Rough figures, taken from calculations and perturbed at random.

Note that the approximate HSE06 binding energy E_b for neutral pair from neutral constituents (positive if bound) for W on Hf's site next to a vacancy of O in HfZrO4 (Pc, an ordered alloy) is 1.01 eV.
Property: lowest energy found relative to the nearest-neighbour configuration for defects 5.09 Å apart in charge state 0; system: the Zn–Te complex (ZnGa–TeSb) in GaSb; approximate r2SCAN value: 0.33 eV.
Method: approximate r²SCAN+rVV10 with HSE06 band edges; property: valence band offset of the film with respect to the substrate; structure: SrTiO3(100) on top of ZrS3(001); value: about 1.50 eV.
The binding energy E_b for p-type limit, E_F = E_v (positive if bound) for the Zn–Ti complex (ZnAl–TiAl) in AlN, according to approximate HSE06, is about -0.01 eV.
If you need the binding energy E_b for neutral pair from neutral constituents (positive if bound) for the N–B complex (NGe–BGe) in Ge, approximate HSE06 gives -0.4 eV.
Approximate r2SCAN migration energy (E_m) parallel to [0 1 0] for Ga_i migration in θ-Al2O3 (q = +1): 0.82 eV.
